ML estimates (not simulated directly).

ML-HSE06 + SOC run on InAs/In0.3125Ga0.6875As0.625Sb0.375 on Ge(110) (remark: this method failed a lab check) finished: Ec(second layer) - Ec(first layer) = 0.43 eV